{"compound": "MgAs2O4", "space_group": "P2_1/c", "system": "Mg antisite on the As site (Mg_As)", "method": "ML-r2SCAN+rVV10 with HSE06 band edges", "remark": "further charges may be stable", "transition level ε(-/0) measured from the VBM [eV]": 1.47}
{"compound": "SnS2", "space_group": "R-3m, rhombohedral", "system": "Dy-on-Sn substitution", "method": "ML-DD-RSH-CAM", "remark": "further charges may be stable; 4f levels left out", "transition level ε(-/0) measured from the VBM [eV]": 0.77}
{"compound": "TaSnAlO6", "space_group": "P2", "system": "O interstitial (O_i)", "method": "ML-r2SCAN+rVV10 with HSE06 band edges", "remark": "further charges may be stable", "transition level ε(-/0) measured from the VBM [eV]": 3.00}
{"compound": "Sc2O3", "space_group": "Ia-3", "system": "Si on Sc's site", "method": "ML-HSE06", "remark": "further charges may be stable", "transition level ε(-/0) measured from the VBM [eV]": 5.30}
{"compound": "MgCdTe2", "space_group": "R3m, rhombohedral", "system": "Dy-on-Te substitution", "method": "ML-r2SCAN+rVV10 with HSE06 band edges", "remark": "further charges may be stable; 4f levels left out", "transition level ε(-/0) measured from the VBM [eV]": 1.65}
{"compound": "AlSe", "space_group": "P-6m2", "system": "Al vacancy", "method": "ML-r2SCAN+rVV10 with HSE06 band edges", "remark": "further charges may be stable", "transition level ε(-/0) measured from the VBM [eV]": 0.34}
{"compound": "potassium metaphosphate (KPO3)", "space_group": "P2_1/c", "system": "N on the O site (N_O)", "method": "ML-r2SCAN with HSE06 band edges", "remark": "further charges may be stable", "transition level ε(-/0) measured from the VBM [eV]": 2.71}
{"compound": "RbH2I3O9", "space_group": "P1", "system": "F on the O site (F_O)", "method": "ML-HSE06", "remark": "further charges may be stable", "transition level ε(-/0) measured from the VBM [eV]": 2.78}
{"compound": "GaInCu2Te2Se2", "space_group": "C2", "system": "As on the Te site (As_Te)", "method": "ML-HSE06", "remark": "further charges may be stable", "transition level ε(-/0) measured from the VBM [eV]": 0.04}
{"compound": "Ga2ZnSiAs4", "space_group": "I-42m", "system": "Li on the Zn site (Li_Zn)", "method": "ML-r2SCAN with HSE06 band edges", "remark": "further charges may be stable", "transition level ε(-/0) measured from the VBM [eV]": 0.01}
{"compound": "AlCd2AgS4", "space_group": "I-42m", "system": "Si on the Al site (Si_Al)", "method": "ML-DD-RSH-CAM", "remark": "further charges may be stable", "transition level ε(-/0) measured from the VBM [eV]": 3.35}
{"compound": "AlGaAs2", "space_group": "I-42d", "system": "vanadium on the Ga site", "method": "ML-r2SCAN with HSE06 band edges", "remark": "further charges may be stable", "transition level ε(-/0) measured from the VBM [eV]": 1.63}
{"compound": "SnCaNaAgSe4", "space_group": "I-4", "system": "vacancy on the Na sublattice (V_Na)", "method": "ML-HSE06", "remark": "further charges may be stable", "transition level ε(-/0) measured from the VBM [eV]": 0.24}
{"compound": "Sn2Na3BrF6", "space_group": "R-3c", "system": "vacancy on the F sublattice (V_F)", "method": "ML-HSE06", "remark": "further charges may be stable", "transition level ε(-/0) measured from the VBM [eV]": 3.34}
{"compound": "lanthanum oxide bromide (LaOBr)", "space_group": "R-3m", "system": "vacancy on the O sublattice (V_O)", "method": "ML-r2SCAN with HSE06 band edges", "remark": "further charges may be stable", "transition level ε(-/0) measured from the VBM [eV]": 4.59}
{"compound": "Si", "space_group": "Fd-3m", "system": "In on Si's site", "method": "ML-r2SCAN with HSE06 band edges", "remark": "further charges may be stable", "transition level ε(-/0) measured from the VBM [eV]": 0.15}